Surrogate-model predictions

formula, theory, remark, work of separation [J/m2]
Fe2B(001) (I4/mcm)/HfO2(100) (Pca21) stack, ML-r2SCAN+rVV10, this method failed a lab check: work of separation, 2.04
MgAl2O4(110) (Fd-3m)/Cu3NbS4(110) (P-43m) stack, ML-r2SCAN+rVV10, -, 1.25
DyH2(110) (Fm-3m)/InSe(0001) (P63/mmc) stack, ML-r2SCAN+rVV10, this method failed a lab check: work of separation, 0.69
TmIn3(100) (Pm-3m)/V3B2(100) (P4/mbm) stack, ML-r2SCAN+rVV10, -, 3.27